Surrogate-model predictions for known or invented materials:

GdSi–AlSb(110) interface by ML-r2SCAN → interface energy 0.24 J/m^2
GdSi on InAlAs2(001) by ML-r2SCAN → interface energy -0.36 J/m^2
ScSi–BP(001) interface by ML-r2SCAN → interface energy 0.68 J/m^2
La₂Sn₅–InGaAs₂(110) interface by ML-r2SCAN → interface energy 0.06 J/m^2
TiCu₂Al–ZnS(001) interface by ML-r2SCAN → interface energy 0.54 J/m^2
Hf3Si2 on AlN(000-1) by ML-r2SCAN → interface energy 2.23 J/m^2
IrGa–InAlAs₂(001) interface by ML-r2SCAN → interface energy 0.69 J/m^2
LaIr₅–AlN(0001) interface by ML-r2SCAN → interface energy 1.13 J/m^2
HfN on BeTe(001) by ML-r2SCAN → interface energy 0.65 J/m^2
CoSi–Ga₂AsP(110) interface by ML-r2SCAN → interface energy 1.80 J/m^2
Y–diamond(110) interface by ML-r2SCAN → interface energy 2.62 J/m^2
YZn on Ge(110) by ML-r2SCAN → interface energy -1.15 J/m^2
PtZn–InGaAs₂(001) interface by ML-r2SCAN → interface energy 0.89 J/m^2
V₃Sn–6H-SiC(0001̄) interface by ML-r2SCAN → interface energy 1.53 J/m^2
YB₁₂–GaN(0001) interface by ML-r2SCAN → interface energy 0.62 J/m^2
MoSi₂–AlAs(001) interface by ML-r2SCAN → interface energy 2.14 J/m^2
Pt5Ga3 on 4H-SiC(0001) by ML-r2SCAN → interface energy 0.83 J/m^2
Zr₂Rh–Ge(001) interface by ML-r2SCAN → interface energy -0.39 J/m^2
ZrRh3 on Si(111), with segregated P by ML-r2SCAN → interface energy -1.12 J/m^2
Lu on 4H-SiC(000-1) by ML-r2SCAN → interface energy 0.56 J/m^2
Ti₃AlC₂–BP(110) interface by ML-r2SCAN → interface energy -0.64 J/m^2
Ru₂Si–GaN(101̄0) interface by ML-r2SCAN → interface energy 1.88 J/m^2
ScSb–InP(110) interface by ML-r2SCAN → interface energy -0.01 J/m^2
W–β-Ga₂O₃(100) interface by ML-r2SCAN → interface energy 1.11 J/m^2